Estimates, from a fitted model

# ML-estimated atomic volume Ω [Å³]; ML-estimated T_m [K]; ML-estimated bulk modulus [GPa]
Gd3Si2Se8Br | 25 1379 47.0
TiMnP | 13.0 1981 164
CuNi2Cl2O2 | 14.3 1212 58
Cd3PI3 | 34 870 22.8
Rb1.94K0.06PbCl6 (Fm-3m) | 30 701 12.3
RbH2(ClO3)3 | 14.6 375 15.4
Ce0.5Nd0.5Zn5 (P6/mmm, #191) | 17.8 1290 79
CuTi2(AsO4)2 | 12.7 1172 67
CaSrYIrO6 | 13.1 1947 145
Ge4Au | 19.1 640 84
Ba2CoAs2O8 | 15.7 1583 68
RbBH3C6F5 | 12.8 495 11.0
CsF18PbTa6 | 14.8 1154 56
InMo5O15Y4 | 12.5 1929 163
Yb7NdI12 | 39 1122 21.2
AlCo3 (Pm-3m, #221) | 11.7 1518 169